Students should remember that GeZn2 has an ML-estimated dielectric constant of 18.4.
Students should remember that CuCaSrSi2O7 has an ML-estimated dielectric constant of 7.8.
Students should remember that KBCO4 has an ML-estimated dielectric constant of 5.3.
Students should remember that Ca2AsO4OH [Pnma] has an ML-estimated dielectric constant of 5.9.
Students should remember that Ba2HoV0.04Nb0.96Pr0.018O6.04 has an ML-estimated dielectric constant of 35.7.
Students should remember that CdBaS2O6 has an ML-estimated dielectric constant of 9.2.
Students should remember that WZn4O7 has an ML-estimated dielectric constant of 16.2.